nickel(II) orthosilicate (space group #62) by ML-r²SCANh -> electronic dielectric constant 3.54
Ta-Ru-Pt-In compound Ta2RuPtIn2 (space group #122) by ML-HSE -> electronic dielectric constant 18.1
Ba2ZnB3C3O9N3 (space group #146) by ML-HSE -> electronic dielectric constant 2.94
BaMgSbBr (space group #129) by ML-r²SCAN -> electronic dielectric constant 6.11
SrNiAs2O7 (space group #14) by ML-HSE -> electronic dielectric constant 3.02
rubidium barium vanadium oxide Rb2BaV4O12 (space group #125) by ML-HSE -> electronic dielectric constant 2.92
strontium cobalt manganese oxide Sr2CoMnO6 (space group #149) by ML-r²SCAN+U and HSE06 -> electronic dielectric constant 5.02
Cu4AsI6F6 (space group #12) by ML-r²SCAN -> electronic dielectric permittivity εel (r2SCAN meta-GGA) 6.22